Machine-learning estimates, not calculations

cubic YPt3(100) on a cubic SrMg(100) substrate | ML-r²SCAN+rVV10 | interface separation energy 4.17 J/m2
F-43m TaRuSb(100) on I-43m Li3NbO4(100) | ML-r²SCAN+rVV10 | interface separation energy 0.87 J/m2
rhombohedral Ba3Nb2O8(01-12) on a rhombohedral NaHoS2(10-14) substrate | ML-r²SCAN+rVV10 | interface separation energy 0.8 J/m2
P63/mmc Mo2GaC(10-10) on Fm-3m PbTe(110) | ML-r²SCAN+rVV10 (remark: this method failed a lab check: work of separation) | interface separation energy 0.81 J/m2
Pm-3m YMg(111) on Fm-3m LuS(100) | ML-r²SCAN+rVV10 | interface separation energy 1.28 J/m2
P41212 Ti5Si4(001) on Pm-3m BaZrO3(100) | ML-r²SCAN+rVV10 (remark: this method failed a lab check: work of separation) | interface separation energy 1.93 J/m2
face-centered cubic Pd(110) on a hexagonal Hf5Si3(0001) substrate | ML-r²SCAN+rVV10 | interface separation energy 5.8 J/m2
cubic BaNbO3(100) on a tetragonal CoGa3(100) substrate | ML-r²SCAN+rVV10 | interface separation energy 1.78 J/m2
tetragonal Zr5Te4(100) on a rhombohedral Bi2GeTe4(0001) substrate | ML-r²SCAN+rVV10 (remark: this method failed a lab check: work of separation) | interface separation energy 0.36 J/m2
cubic Ir(110) on a cubic La(100) substrate | ML-r²SCAN+rVV10 | interface separation energy 4.54 J/m2
hexagonal Zr3Al3C5(0001) on a tetragonal InGaP2(112) [zincblende (110)] substrate | ML-r²SCAN+rVV10 (remark: this method failed a lab check: work of separation) | interface separation energy 2.03 J/m2
Pm-3m LuMg(110) on Fm-3m K2S(111) | ML-r²SCAN+rVV10 (remark: this method failed a lab check: work of separation) | interface separation energy 0.43 J/m2
Rh(111)/FeSi-structured RhSi(001) stack | ML-r²SCAN+rVV10 (remark: this method has passed no lab check, and failed one on pairs that react) | work of interfacial separation per unit area 3.94 J/m2
Pd(111)/GeO2(100) (rutile type) stack | ML-r²SCAN+rVV10 (remark: this method failed a lab check: a work of adhesion's change between two substrates) | work of interfacial separation per unit area 0.73 J/m2
cubic LaSn3(110) on a cubic HoTl(100) substrate | ML-r²SCAN+rVV10 | interface separation energy 2.33 J/m2
CsCl-type PrMg(100) on a tetragonal Ti3Ge(110) substrate | ML-r²SCAN+rVV10 | interface separation energy 2.27 J/m2